Machine-learning estimates, not calculations

* θ-Al2O3, strontium–hydrogen complex (Sr_Al–H_i): estimated HSE06 E_b ((Sr_Al-H_i)[2−] formed from Sr_Al[1−] + H_i[1−], isolated defects minus complex) -0.27 eV
* monoclinic ZrO2 (P21/c), vacancy of Zr next to interstitial N: ML-HSE06 (remark: shallow levels aren't counted) (1+/1−) transition level above the valence band 1.87 eV
* monoclinic HfO2, carbon–selenium complex (C_Hf–Se_O): ML-predicted HSE06 (remark: shallow levels aren't counted) (8+/6+) transition level above the valence band 0.28 eV
* tungstenite (WS2) (P63/mmc), hafnium–lithium complex (Hf_W–Li_W): ML-estimated HSE06 (remark: shallow levels aren't counted) (1−/2−) double acceptor level below the conduction band 0.79 eV
* 4H-SiC (P63mc), vacancy-assisted diffusion of substitutional nitrogen on silicon sites, 3- charge state: ML-HSE06 migration barrier 5.55 eV
* wurtzite GaN (P63mc), lanthanum–gallium complex (La_Ga–Ga_i): ML-estimated HSE06 E_b (neutral pair from neutral constituents, isolated defects minus complex) 0.46 eV
* diamond cubic Si, nitrogen–silicon complex (N_i–Si_i): ML-HSE06 E_b (neutral pair from neutral constituents, isolated defects minus complex) 3.02 eV
* beta-Ga2O3 (C2/m), S on O's site next to Sc on Ga's site: estimated HSE06 (remark: shallow levels aren't counted) (5+/4+) transition level above the valence band 0.51 eV
* α-quartz SiO2 (P3221), hafnium diffusing interstitially, neutral charge state: ML-estimated r2SCAN migration barrier 1.28 eV
* InGaZnO4 (P2/m), P migration by the interstitial mechanism, ordered crystalline, charge +3: ML-r2SCAN migration barrier 1.68 eV
* wurtzite AlN, molybdenum–silicon complex (Mo_Al–Si_Al): surrogate HSE06 E_b ((Mo_Al-Si_Al)[0] formed from Mo_Al[1−] + Si_Al[1+], isolated defects minus complex) 0.74 eV